Estimates from a network trained on simulations (not calculations)

[ML-r2SCAN+rVV10 with HSE06 band edges] body-centered cubic Ra(100) on top of rhombohedral Bi2Te2Se(0001) (remark: this method failed a lab check): electron barrier = -0.8 eV
[ML-r2SCAN+rVV10 with HSE06 band edges] Pbam Y4C5(010) on Cmcm BaZnOS(010) (remark: this method failed a lab check): electron barrier = 0.4 eV
[ML-r2SCAN+rVV10 with HSE06 band edges] cubic TiN(100) on top of rhombohedral ZrCl2(0001) (remark: this method failed a lab check): electron barrier = 0.3 eV
[ML-r2SCAN+rVV10 with HSE06 band edges] tetragonal YSi2(001) on top of TiO2(112) [I4_1/amd] (remark: this method failed a lab check): electron barrier = 0.2 eV
[ML-r2SCAN+rVV10 with HSE06 band edges] NaCl-type PaN(100) on top of orthorhombic Ca2SiO4(010) (remark: this method failed a lab check): electron barrier = 0.9 eV
[ML-r2SCAN+rVV10 with HSE06 band edges] Fm-3m VN(100) on I4/mcm KN3(112) (remark: this method failed a lab check): electron barrier = 2.2 eV
[ML-r2SCAN+rVV10 with HSE06 band edges] Fm-3m YH2(111) on P41212 SiO2(001) (remark: this method failed a lab check): electron barrier = 2.4 eV
[ML-r2SCAN+rVV10 with HSE06 band edges] hexagonal Tm(0001) on top of rhombohedral Bi2Te2S(0001) (remark: this method failed a lab check; 4f levels left out): electron barrier = -0.6 eV
[ML-r2SCAN+rVV10 with HSE06 band edges] Fm-3m Pt(110) on Pnnm FeP2(101) (remark: this method failed a lab check): electron barrier = 0.8 eV
[ML-r2SCAN+rVV10 with HSE06 band edges] Cmcm ZrSi2(010) on Pm-3m SrTiO3(110) (remark: this method failed a lab check): electron barrier = 0.1 eV
[ML-r2SCAN+rVV10 with HSE06 band edges] orthorhombic ZrPtGe(001) on top of cubic PbSe(100) (remark: this method failed a lab check): electron barrier = -0.2 eV
[ML-r2SCAN+rVV10 with HSE06 band edges] cubic Fe4N(111) on top of orthorhombic ScAlO3(100) (remark: this method failed a lab check): electron barrier = 2.5 eV